Machine-learning estimates for known or invented materials:

At the ML-r²SCAN level, amorphous ZrO₂ with a WY metal gate (remark: a learned potential made the glass; this method failed a lab check) shows an effective work function of 3.6 eV.
According to ML-r²SCAN, amorphous Al₂O₃ with a Ti₃Lu metal gate (remark: a learned potential made the glass; this method failed a lab check) has an effective work function of 3.5 eV.
At the ML-r²SCAN level, amorphous HfO₂ with a crystalline W₃Nb metal gate (remark: a learned potential made the glass; this method failed a lab check) shows an effective work function of 3.9 eV.
At the ML-r²SCAN level, Mo3Ba on amorphous HfO2 (remark: a learned potential made the glass; this method failed a lab check) shows an effective work function of 3.3 eV.
At the ML-r²SCAN level, amorphous HfO₂ with a Pt₃Hf metal gate (remark: a learned potential made the glass; this method failed a lab check) shows an effective work function of 4.5 eV.
At the ML-r²SCAN level, NiRh on amorphous ZrO2 (remark: a learned potential made the glass; this method failed a lab check) shows an effective work function of 4.6 eV.
According to ML-r²SCAN, TiCo on amorphous HfO2 (remark: a learned potential made the glass; this method failed a lab check) has an effective work function of 3.7 eV.
According to ML-r²SCAN, SrTi on amorphous HfO2 (remark: a learned potential made the glass; this method failed a lab check) has an effective work function of 3.3 eV.
At the ML-r²SCAN level, amorphous SiO₂ with a BaCo metal gate (remark: a learned potential made the glass; this method failed a lab check) shows an effective work function of 2.8 eV.
According to ML-r²SCAN, amorphous ZrO₂ with a CoAl metal gate (remark: a learned potential made the glass; this method failed a lab check) has an effective work function of 3.9 eV.
At the ML-r²SCAN level, largely disordered Lu3Nb on amorphous Al2O3 (remark: a learned potential made the glass; this method failed a lab check) shows an effective work function of 3.3 eV.
According to ML-r²SCAN, crystalline WN on amorphous ZrO2 with 4.5 O/nm² between them (remark: a learned potential made the glass; this method failed a lab check) has an effective work function of 4.6 eV.
According to ML-r²SCAN, amorphous ZrO₂ with a MgY metal gate, with 2 interfacial O atoms per nm² (remark: a learned potential made the glass; this method failed a lab check) has an effective work function of 3.5 eV.
At the ML-r²SCAN level, amorphous ZrO₂ with a SbO metal gate (remark: a learned potential made the glass; this method failed a lab check) shows an effective work function of 4.1 eV.
At the ML-r²SCAN level, amorphous ZrO₂ with a crystalline Nb₃YN₄ metal gate (remark: a learned potential made the glass; this method failed a lab check) shows an effective work function of 3.6 eV.
According to ML-r²SCAN, amorphous HfSiO₄ with an OsPb metal gate (remark: a learned potential made the glass; this method failed a lab check) has an effective work function of 4.3 eV.
At the ML-r²SCAN level, amorphous Al₂O₃ with a largely disordered Ca₃Ba metal gate, with 4.5 interfacial O atoms per nm² (remark: a learned potential made the glass; this method failed a lab check) shows an effective work function of 3.1 eV.
At the ML-r²SCAN level, amorphous ZrO₂ with a Zr₃Ba metal gate (remark: a learned potential made the glass; this method failed a lab check) shows an effective work function of 3.6 eV.
At the ML-r²SCAN level, amorphous SiO₂ with a crystalline Pt₃Ni metal gate (remark: a learned potential made the glass; this method failed a lab check) shows an effective work function of 5.2 eV.
At the ML-r²SCAN level, Sn3In on amorphous SiO2 (remark: a learned potential made the glass; this method failed a lab check) shows an effective work function of 4.1 eV.
According to ML-r²SCAN, amorphous HfO₂ with a Pd₃Co metal gate (remark: a learned potential made the glass; this method failed a lab check) has an effective work function of 4.8 eV.
At the ML-r²SCAN level, amorphous ZrO₂ with a Si₃Ti metal gate, with 7 interfacial O atoms per nm² (remark: a learned potential made the glass; this method failed a lab check) shows an effective work function of 3.9 eV.
According to ML-r²SCAN, amorphous ZrO₂ with a crystalline NbNiN₂ metal gate, with 7 interfacial O atoms per nm² (remark: a learned potential made the glass; this method failed a lab check) has an effective work function of 4.9 eV.
At the ML-r²SCAN level, Al3Ir on amorphous Al2O3 (remark: a learned potential made the glass; this method failed a lab check) shows an effective work function of 3.7 eV.